Crystal	Space group	Method	Result
Gd3Al2	C2/m	ML-r²SCAN	relative change in magnetic moment per unit volumetric strain, (dM/M)/(dV/V) 0.07
Ti11B24As	R-3m	ML-r²SCAN	DOS at the Fermi level 0.175 per eV per atom
GaNi9Pb2	P4/mmm	ML-r²SCAN	root-mean-square Fermi velocity 2.18 ×10⁵ m/s
ZrCoB	Pnma	ML-r²SCAN	ρλ product along the least favorable axis 31.0 ×10⁻¹⁶ Ω m²